{"formula": "ordered Ba₀.₅Sr₀.₅CaMgF₆", "sg": "C2", "xc": "ML-r2SCAN", "highest electromechanical coupling constant K² (thickness mode) [%]": 1.57}